According to ML-r²SCAN, K9Sm3Si12O32F2 (P-1) has a modulus of rigidity (G) of 32.2 GPa.

According to ML-r2SCAN+rVV10, a δ-NbN(100)/Hg2GeSe4(001) stack, lattice match 2 (remark: this method failed a lab check) has an interfacial work of separation of 1.07 J/m2.